ML-r2SCAN meta-GGA gives Hf3SnO8 in Pmmm a clamped-ion permittivity ε∞ computed with the r2SCAN functional of 4.3.

ML-HSE06 hybrid DFT gives CuPtF6 in P-1 an ε∞ of 2.9.

ML-r2SCAN meta-GGA gives Cs2ThS3 in C2/m a clamped-ion permittivity ε∞ computed with the r2SCAN functional of 4.2.

ML-r2SCAN and r2SCAN+rVV10 predicts that Ba16GeO17 in P1 has an ε∞ of 4.1.

ML-r2SCAN meta-GGA predicts that Be2GeSiAs4 in Pc has a clamped-ion permittivity ε∞ computed with the r2SCAN functional of 11.

ML-r2SCAN meta-GGA gives Sm2OSF2 in P63/m an ε∞ of 4.3.

ML-r2SCAN meta-GGA gives B2S7F6 in P-1 a clamped-ion permittivity ε∞ computed with the r2SCAN functional of 3.2.

ML-r2SCAN meta-GGA predicts that MgNb2O6 in Pbcn has an ε∞ of 4.6.

ML-r2SCAN meta-GGA predicts that LiGa3As2Se2 in P-4m2 has a clamped-ion permittivity ε∞ computed with the r2SCAN functional of 8.

ML-r2SCAN meta-GGA predicts that Ra4ScNb2InO12 in Fm-3m has an ε∞ of 4.7.

ML-r2SCAN+U and HSE06 predicts that NiPtHfO6 in P42nm has an ε∞ of 13.

ML-r2SCANh predicts that HgTiO3 in C2/c has an ε∞ of 5.0.